Approximate values from a learned model for real and hypothetical materials (not simulated directly)

ML-r²SCAN+rVV10 run on tetragonal HfO₂(001)/hexagonal MoSe₂(0001) (remark: this method failed a lab check) finished: work of separation = 0.3 J/m²
ML-r²SCAN+rVV10 with HSE06 band edges run on cubic CuAu₃(100)/cubic GaAs(110) (remark: this method failed a lab check) finished: electron barrier = 0.8 eV
ML-r²SCAN with hybrid band edges run on Si–N₀.₉Ta₀.₁O₂.₅ interface (remark: a learned potential made the glass; this method failed a lab check) finished: electron barrier = 1.7 eV
ML-DFT (r2SCAN) run on monoclinic NdTaO₄ (#3) finished: energy of formation = -3.5 eV per atom